Estimates, from a fitted model

For each compound: ML-estimated highest phonon frequency [cm^-1]; ML-estimated average atomic volume [Å³]
Rb₂AgBiBr₆ = 180, 35.2
La₂O₂.₂₅S₀.₇₅ = 440, 18.83
KN = 1400, 21.9
K2SnF6 = 580, 15.23
La₂Li₀.₂Cu₀.₈O₄ = 660, 13.73
Cu₂AsPS₇ = 580, 21.9
CBrO = 1900, 20.0
Sc₃Al₅O₁₂ = 870, 9.92
SrCa₂AlGeH₅ = 1200, 14.99
AlMoPO₇ = 1300, 13.57
YbIn₂ (space group I4/mcm) = 150, 26.4
Cl₆ZnZr = 360, 26.0
CoAgSe₂ = 270, 18.99
Na₉V₃Zn₂S₂O₂₀ = 1100, 12.84
Al₃SbP₂ = 430, 23.0
CaIr₀.₉₅Rh₀.₀₅O₃ = 670, 11.35
Si₀.₉Ge₀.₁O₂ (space group C2/c) = 1200, 12.71
RbAlH₄ = 1800, 17.65
Mg(CN)₂ (space group Pn3̄m) = 2300, 19.31
Cs3Sb2F9 = 530, 21.2
MgTi₂S₅ = 400, 19.24
Ba₄LaNd₂FeO₁₀ = 640, 17.20
Y₀.₈₅Tm₀.₁₅TaO₄ = 830, 12.25
CsHfINCl₃ = 950, 30.9